Surrogate-model predictions for materials that may not exist (not calculations):

Q: What does ML-r2SCANh give for orthorhombic K2HfO3 in Pnma (remark: without LO-TO splitting)?
A: The highest zone-center phonon is 773 cm-1.

Task: estimate the ML-r2SCAN+rVV10 result for the (001) surface of orthorhombic CsSrTaS4 in Pnma (from the bulk band edges).
Answer: ionization potential 5.10 eV

Task: estimate the ML-r2SCAN with HSE06's shift result for amorphous La52Si36Pt12 oxynitride with 45% N (remark: a learned potential made the glass; this method failed a lab check).
Answer: estimated Tauc gap 3.42 eV

Q: What does ML-r2SCAN+rVV10 with HSE06 band edges give for I-43d Bi4Ge3O12(100) on R-3m LiRhO2(10-14)?
A: The valence offset (film less substrate) is -1.50 eV.

Task: estimate the ML-r2SCAN result for the (001) surface of LiBeCoN2 in Pm.
Answer: ionization potential 2.94 eV

Q: What does ML-r2SCAN with HSE06 band edges give for the interface between La2Sb and diamond (100) (remark: this method failed a lab check)?
A: The electron barrier is 4.23 eV.

Task: estimate the ML-r2SCAN+rVV10 result for Ti26As9Se65 glass (remark: a learned potential made the glass).
Answer: formation energy -0.83 eV/atom

Task: estimate the ML-r2SCAN result for rhombohedral Pd4Os3Ge in R-3m.
Answer: plasma frequency 4.27 eV

Q: What does ML-r2SCAN with hybrid band edges, after melting in r2SCAN give for an a-Zr0.7Si0.3O2/Ge gate stack (remark: this method failed a lab check)?
A: The electron barrier is 2.61 eV.

Q: What does ML-r2SCAN+U give for the (110) surface of monoclinic Ba2BiCoO5 in P21?
A: The ionization potential is 4.09 eV.

Task: estimate the ML-r2SCAN+rVV10 on a learned potential's paths result for vacancy-mediated Ag self-diffusion in orthorhombic Ca16Ag8Sb7AsS32 in Fmm2 (ion charge: 2, path: the easiest).
Answer: migration barrier 0.76 eV

Task: estimate the ML-r2SCAN result for orthorhombic HfCoZn2 in Cmcm.
Answer: bulk modulus 126 GPa